Please note that all values here are machine-learned estimates of the indicated method's results, not actual calculations or measurements. Some random noise has been added.

For an interface holding 6.0e14 atoms/cm² of O between Ga(010) and ZrC(001) (rock salt structure) (remark: this method has passed no lab check, and failed one on pairs that react), we find the ML-r2SCAN+rVV10 relaxed film-substrate work of separation to be about 1.57 J/m².
If ML-HSE06 is used for interstitial vanadium trapped by a vacancy with two Be on neighbouring lattice sites in germanium, the resulting neutral-interstitial binding energy is 2.61 eV.
If you need the work of separation after relaxation for In(101) on zircon-type ScPO4(100) with a sheet density of 1.1e15 F atoms per cm² where the two meet (remark: not checked against measurements), ML-r2SCAN gives 0.6 J/m2.
The entry for the nearest-neighbour pair of the Y_Ge substitutional defect and substitutional Nb on the Ge site in SiGe (F-43m) records the ML-HSE06 binding energy (neutral pair relative to its separate neutral parts, positive if bound) as about 2.31 eV.
For the neutral-state binding energy of the Zr_Si substitutional defect and Al occupying one Ge site on neighbouring sites in SiGe (F-43m), ML-HSE06 yields 0.6 eV.
Result for interstitial N immediately neighbouring C at a site normally held by Te in zinc-blende ZnTe (remark: all defects neutral), ML-HSE06 level, pair binding energy: 3.89 eV.
